Estimated by a model fitted to DFT

A vacancy of Hf next to interstitial Co in HfO2 [Pca21] was studied in estimated HSE06, where its binding energy (Fermi level at the conduction band's bottom) equals 0.51 eV.